Machine-learning estimates, not calculations

Formula & Symmetry & System & Theory & Result \\
\hline
4H-SiC & P63mc & Ag on Si's site next to Cl on C's site & surrogate HSE06 & pairing energy (positive = bound) for Ag$_{Si}^{-2}$ + Cl$_{C}^{+3}$ -> (Ag$_{Si}$–Cl$_{C}$)$^{+1}$ 3.81 eV \\
bixbyite Sc$_{2}$O$_{3}$ & - & Zr$_{Sc}$-N$_{i}$ pair & ML-HSE06 & pairing energy (positive = bound) for Zr$_{Sc}^{+1}$ + N$_{i}^{+1}$ -> (Zr$_{Sc}$–N$_{i}$)$^{+2}$ -0.14 eV \\
monoclinic ZrO$_{2}$ & #14 & Sr$_{Zr}$-O$_{i}$ pair & surrogate HSE06 & pairing energy (positive = bound) for Fermi level in the middle of the gap 0.37 eV \\
cubic C & #227 & Se$_{C}$-Na$_{i}$ pair & ML-estimated HSE06 & pairing energy (positive = bound) for neutral pair from neutral constituents 1.22 eV \\
rutile SnO2 & P42/mnm & Cl on O's site next to interstitial C & ML-predicted HSE06 & pairing energy (positive = bound) for Cl$_{O}^{+1}$ + C$_{i}^{+2}$ -> (Cl$_{O}$–C$_{i}$)$^{+3}$ -0.72 eV \\
β-Si3N4 & P63/m & C on Si's site next to S on N's site & ML-estimated HSE06 & pairing energy (positive = bound) for C$_{Si}^{-2}$ + S$_{N}^{-1}$ -> (C$_{Si}$–S$_{N}$)$^{-3}$ 3.12 eV \\
alpha-Al2O3 & R-3c & B on Al's site next to interstitial Be & ML-predicted HSE06 & pairing energy (positive = bound) for B$_{Al}^{0}$ + Be$_{i}^{+2}$ -> (B$_{Al}$–Be$_{i}$)$^{+2}$ 1.11 eV \\
o-HfO$_{2}$ & #29 & Zr$_{Hf}$-Na$_{i}$ pair & ML-HSE06 & pairing energy (positive = bound) for Zr$_{Hf}^{-1}$ + Na$_{i}^{+1}$ -> (Zr$_{Hf}$–Na$_{i}$)$^{0}$ 0.38 eV \\